Q: What does ML-HSE06 + spin-orbit coupling give for the MgTe₀.₂₅S₀.₇₅–In₀.₅Al₀.₅P₀.₄₃₇₅Sb₀.₅₆₂₅ heterointerface, (001) orientation, at the in-plane lattice constant of In₀.₁₂₅Al₀.₈₇₅Sb (remark: this method failed a lab check)?
A: The VBO (MgS₀.₇₅Te₀.₂₅ − In₀.₅Al₀.₅P₀.₄₃₇₅Sb₀.₅₆₂₅) is -1.30 eV.

Task: estimate the ML-r2SCAN with HSE06 band edges result for PdTe on a β-Ga₂O₃(001) substrate (remark: this method failed a lab check).
Answer: n-type SBH 1.24 eV